Estimates for ideal, clean interfaces

{"formula": "V2AlC(0001) (P63/mmc)/MoP2(111) (Cmc21)", "xc": "estimated r2SCAN+rVV10", "work of separation [J/m²]": 4.56}
{"formula": "RhTe(10-10) (P63/mmc)/Sc2Te3(001) (Fddd)", "xc": "estimated r2SCAN+rVV10", "remark": "this method failed a lab check: work of separation", "work of separation [J/m²]": 1.06}
{"formula": "Al(110) (Fm-3m)/YAg(100) (Pm-3m)", "xc": "estimated r2SCAN+rVV10", "work of separation [J/m²]": 2.49}
{"formula": "PtIn2(111) (Fm-3m)/Hf3Ge2(111) (P4/mbm)", "xc": "estimated r2SCAN+rVV10", "work of separation [J/m²]": 2.51}
{"formula": "RuO2(101) (P42/mnm)/SmSI(0001) (R-3m)", "xc": "estimated r2SCAN+rVV10", "remark": "this method failed a lab check: work of separation", "work of separation [J/m²]": 0.3}
{"formula": "AgCu2PS4(010) (Pmn21)/ZnCl2(100) (Pna21)", "xc": "estimated r2SCAN+rVV10", "work of separation [J/m²]": 0.61}
{"formula": "Ca2Pt3O8(0001) (R-3m)/Cu2CdSiTe4(103) (I-42m)", "xc": "estimated r2SCAN+rVV10", "work of separation [J/m²]": 0.53}
{"formula": "Mg(0001) coating on FeSi-structured CoSi(001)", "xc": "estimated r2SCAN+rVV10", "remark": "this method has passed no lab check, and failed one on pairs that react", "work of separation [J/m²]": 2.24}
{"formula": "Mg2PN3(100) (Cmc21)/RuGa2(001) (Fddd)", "xc": "estimated r2SCAN+rVV10", "work of separation [J/m²]": 1.22}
{"formula": "Ni3Si(110) (Pm-3m)/SrGa4(101) (I4/mmm)", "xc": "estimated r2SCAN+rVV10", "work of separation [J/m²]": 3.5}
{"formula": "Sr2Sn(001) (Pnma)/MgSiAs2(110) (I-42d)", "xc": "estimated r2SCAN+rVV10", "work of separation [J/m²]": 1.11}
{"formula": "Fm-3m Ca(100) on I4/mmm Y2BiO2(001)", "xc": "estimated r2SCAN+rVV10", "work of separation [J/m²]": 2.54}
{"formula": "R-3m MgB9N(10-11) on P-3m1 La2O2S(0001)", "xc": "estimated r2SCAN+rVV10", "work of separation [J/m²]": 1.81}
{"formula": "Sc5Ge3(10-10) (P63/mcm)/Pt(100) (Fm-3m)", "xc": "estimated r2SCAN+rVV10", "work of separation [J/m²]": 5.35}
{"formula": "Nb(100) (Im-3m)/TlInSe2(110) (I4/mcm)", "xc": "estimated r2SCAN+rVV10", "remark": "this method failed a lab check: work of separation", "work of separation [J/m²]": 2.73}
{"formula": "CuSe2(101) (Pnnm)/Pb(100) (Fm-3m)", "xc": "estimated r2SCAN+rVV10", "work of separation [J/m²]": 0.71}